Properties predicted by machine learning for real and hypothetical materials (not simulated directly)

[ML-r2SCAN+rVV10 with HSE06 band edges] monolayer SnO/Co (0001) interface (remark: this method failed a lab check): n-type Schottky barrier = 1.58 eV
[ML-r2SCAN+rVV10 with HSE06 band edges] monolayer PbI2/PdTe2 interface (remark: this method failed a lab check): n-type Schottky barrier = 0.51 eV
[ML-r2SCAN+rVV10 with HSE06 band edges] monolayer MoSSe (S side down)/MoSi2 (110) interface (remark: this method failed a lab check): n-type Schottky barrier = 0.38 eV
[ML-r2SCAN+rVV10 with HSE06 band edges] monolayer BiOBr/Cu (100) interface (remark: this method failed a lab check): n-type Schottky barrier = -0.51 eV
[ML-r2SCAN+rVV10 with HSE06 band edges] monolayer GaSe/Ag (110) interface (remark: this method failed a lab check): n-type Schottky barrier = 0.53 eV
[ML-r2SCAN+rVV10 with HSE06 band edges] monolayer ZrS2 on VSe2 (remark: this method failed a lab check): n-type Schottky barrier = 0.34 eV
[ML-r2SCAN+rVV10 with HSE06 band edges] monolayer ZrS3 on ZrSiSe (remark: this method failed a lab check): n-type Schottky barrier = 0.29 eV
[ML-r2SCAN+rVV10 with HSE06 band edges] monolayer Bi2Te3/RuO2 (110) interface (remark: this method failed a lab check): n-type Schottky barrier = -0.15 eV